Surrogate-model predictions

monoclinic HfO2 (P21/c), Ba on Hf's site next to a vacancy of Hf by surrogate HSE06 -> binding energy ((Ba_Hf-V_Hf)⁶⁻ from Ba_Hf²⁻ + V_Hf⁴⁻, positive = bound) -0.52 eV
wurtzite GaN (P63mc), pair made of antisite N on the Ga sublattice and a Be substitutional on Ga by surrogate HSE06 -> binding energy (Fermi energy at the conduction band edge, positive = bound) -0.06 eV
4H-SiC, pair made of the N interstitial and a B substitutional on C by surrogate HSE06 -> binding energy ((B_C-N_i)²⁺ from B_C⁰ + N_i²⁺, positive = bound) 3.44 eV
alpha-Al2O3 (R-3c), Ge on Al's site next to W on Al's site by ML-HSE06 -> binding energy ((Ge_Al-W_Al)²⁻ from Ge_Al¹⁻ + W_Al¹⁻, positive = bound) 0.37 eV
molybdenite (MoS2) (P63/mmc), pair made of the N interstitial and the F interstitial by ML-estimated HSE06 -> binding energy (Fermi energy at the valence band edge, positive = bound) 1.03 eV